Properties predicted by machine learning:

With ML-DFT-r2SCAN, we obtain for Ge17Si13Te68Se2 glass (at.%) (remark: a learned potential made the glass) a static relative permittivity ε_r of 18.5.
With ML-DFT-r2SCAN, we obtain for (WO3)0.942(B2O3)0.058 glass (remark: a learned potential made the glass) a static relative permittivity ε_r of 11.5.
Calculations on Ge17Si43Te40 glass (at.%) with ML-DFT-r2SCAN (remark: a learned potential made the glass) yield a static relative permittivity ε_r of 15.1.
With ML-DFT-r2SCAN, we obtain for (In2O3)0.576(Al2O3)0.119(SnO2)0.169(SiO2)0.136 glass (remark: a learned potential made the glass) a static relative permittivity ε_r of 14.1.